Task: estimate the ML-DFT-r2SCAN result for lanthanum in aluminum at 500 K.
Answer: free energy of segregation to grain boundaries -1.82 eV

Task: estimate the ML-DFT-r2SCAN result for potassium in palladium at 450 K.
Answer: free energy of segregation to grain boundaries -1.01 eV

Task: estimate the ML-DFT-r2SCAN result for Ga in Ir at 500 K.
Answer: free energy of segregation to grain boundaries -0.44 eV

Task: estimate the ML-DFT-r2SCAN result for tantalum in aluminum at 550 K.
Answer: free energy of segregation to grain boundaries -0.32 eV

Task: estimate the ML-DFT-r2SCAN result for manganese in aluminum at 450 K.
Answer: free energy of segregation to grain boundaries -0.10 eV

Task: estimate the ML-DFT-r2SCAN result for bismuth in nickel at 700 K.
Answer: free energy of segregation to grain boundaries -1.15 eV

Q: What does ML-DFT-r2SCAN give for selenium in copper at 400 K?
A: The free energy of segregation to grain boundaries is -0.86 eV.

Q: What does ML-DFT-r2SCAN give for Al in Pt at 400 K?
A: The free energy of segregation to grain boundaries is -0.05 eV.

Q: What does ML-DFT-r2SCAN give for Sn in an hcp Co matrix (T = 450 K)?
A: The free energy of segregation to grain boundaries is -0.58 eV.

Task: estimate the ML-DFT-r2SCAN result for indium in ruthenium at 650 K.
Answer: free energy of segregation to grain boundaries -0.73 eV

Task: estimate the ML-DFT-r2SCAN result for magnesium in copper at 900 K.
Answer: free energy of segregation to grain boundaries -0.44 eV

Q: What does ML-DFT-r2SCAN give for gold in aluminum at 450 K?
A: The free energy of segregation to grain boundaries is -0.46 eV.